Rough figures, taken from calculations and perturbed at random.

Approximate HSE06 3D migration barrier for Hfᵢ diffusion in ordered zincblende Si₀.₅Ge₀.₅ (q=+1, unpaired electrons: 3) (remark: If the spin changes on the way, to 1 unpaired electrons, the barrier in r2SCAN could be as low as 1.88 eV; If the spin changes on the way, to 1 unpaired electrons, the barrier in HSE06 could be as low as 1.95 eV): 1.94 eV.
For a system consisting of a PdSe₂/TiNBr van der Waals heterostructure (remark: unreliable, as it has next to no gap), the approximate r²SCAN+rVV10 with HSE06 band edges conduction band offset Ec(top layer) − Ec(bottom layer) is 1.33 eV.
Going by approximate HSE06 with spin–orbit coupling, the valence band offset Ev(first layer) − Ev(second layer) for Si₀.₃₇₅Ge₀.₆₂₅/Si₀.₈₄₃₇₅Ge₀.₁₅₆₂₅, strained to Si₀.₅Ge₀.₅ (110) should be 0.22 eV.
As for the N_O–V_O center in rutile SnO₂, the (2+/+) double donor level above the valence band with approximate r2SCAN comes out at about 0.0 eV.
Next is AlSb/In0.5Al0.5As0.5Sb0.5 on AlSb(001), where approximate HSE06 with spin–orbit coupling puts the conduction band offset Ec(second layer) − Ec(first layer) at -0.73 eV.
The approximate r2SCAN prediction for the impurity energy at the interface relative to the Si interior of a substitutional Tl impurity (Ge or Si site) at the Si₀.₇₅Ge₀.₂₅-on-Si(001) interface (1.69×10¹⁴ atoms/cm²) (remark: the alloy is an ordered stand-in) is about -0.09 eV.
Q: What is the approximate r²SCAN (VASP, relaxed, force limit: 0.01) E_seg relative to the bulk for As for Si in plane 1 (site 4, with 3 Ti and 3 Si as neighbours) at a contact of amorphous Ti0.50Si0.50 on Si, wide sample 1? A: about -0.43 eV.
Entry for a substitutional Te impurity (Ge or Si site) at the Si₀.₇₅Ge₀.₂₅-on-Si(110) interface (1.19×10¹⁴ atoms/cm²) (remark: the alloy is an ordered stand-in): approximate r2SCAN energy for Ge-site substitution in the Si₀.₇₅Ge₀.₂₅ interior with respect to the main interfacial site = 0.0 eV.
Our approximate r2SCAN estimate of the association energy (isolated defects minus complex) for (Si_Hf-Si_Hf)⁴⁻ formed from Si_Hf²⁻ + Si_Hf²⁻ for the Si_Hf–Si_Hf center in m-HfO₂ (remark: some electrons of Si_Hf–Si_Hf(-4) may be the host's own; Si_Hf–Si_Hf(-4) may not be converged; some electrons of Si_Hf(-2) may be the host's own) is about -0.22 eV.
Note on In for Si in plane 1 (site 1, with 3 Ti, 2 Ge and 1 Si as neighbours) at a contact of amorphous Ti0.62(Si,Ge)0.38 on Si0.5Ge0.5, sample 3: n-SBH change with approximate HSE06 with spin–orbit coupling is about -0.07 eV.
Approximate r2SCAN 3D migration barrier for the Ge–vacancy pair moving on the Nb sublattice in bcc Nb: about 0.70 eV.
